Estimated by a model fitted to DFT

Calculations on Fm-3m ThN(111) on Fm-3m RbI(100) with ML-estimated r2SCAN+rVV10 (remark: this method failed a lab check: work of separation) yield a work of separation of 0.39 J/m².
Calculations on TiSi2(111) [Fddd] on orthorhombic BaAg2(011) with ML-estimated r2SCAN+rVV10 yield a work of separation of 1.5 J/m².
With ML-estimated r2SCAN+rVV10, we obtain for Fm-3m Pt(111) on Pmn21 AgCu2PS4(010) (remark: this method failed a lab check: work of separation) a work of separation of 1.53 J/m².
With ML-estimated r2SCAN+rVV10, we obtain for L12 ThRh3(100) on hexagonal VB2(10-11) a work of separation of 4.44 J/m².
With ML-estimated r2SCAN+rVV10, we obtain for trigonal SnSe2(0001) on rhombohedral Ga3PO7(11-20) a work of separation of 0.4 J/m².
With ML-estimated r2SCAN+rVV10, we obtain for cubic TiRu(111) on cubic MgPd(110) a work of separation of 3 J/m².
With ML-estimated r2SCAN+rVV10, we obtain for cubic MgPd(100) on cubic Cs2GeF6(111) (remark: this method failed a lab check: work of separation) a work of separation of 0.34 J/m².
Calculations on Ibam Ti6Ge5(011) on P21/m Pt6Si5(001) with ML-estimated r2SCAN+rVV10 yield a work of separation of 3.61 J/m².